{"formula": "amorphous zinc-silicon-tellurium (18 at.% Zn, 17 at.% Si and 65 at.% Te)", "xc": "ML-r2SCAN", "remark": "a learned potential made the glass", "static dielectric constant": 14.3}
{"formula": "CPo2", "sg": "Pnnm", "xc": "ML-r2SCAN", "formation energy [eV per atom]": 0.26}
{"formula": "bct indium", "case": "dilute Ga impurity", "xc": "ML-r2SCAN", "heat of solution from its element [eV]": 0.41}
{"formula": "Ni9Sn", "sg": "P-3m1", "case": "(0001)-oriented surface", "xc": "ML-r2SCAN", "work function [eV]": 4.69}
{"formula": "calcium tungstate (001)/zinc thiogallate (100) heterojunction", "xc": "ML-r2SCAN+rVV10 with HSE06 band edges", "valence offset (film less substrate) [eV]": -1.56}
{"formula": "PtBe", "sg": "R-3m", "case": "(01-12)-oriented surface", "xc": "ML-r2SCAN", "adsorption energy of O by r2SCAN [eV]": -0.65}
{"formula": "SnTi2S", "sg": "Cmc21", "xc": "ML-r2SCAN", "formation energy [eV per atom]": -0.95}
{"formula": "Ba6SnNb4O18", "sg": "R-3m", "case": "Al_Sn center", "xc": "ML-r2SCAN with HSE06 band edges", "remark": "further charges may be stable", "transition level above valence band (+1/0) [eV]": 0.83}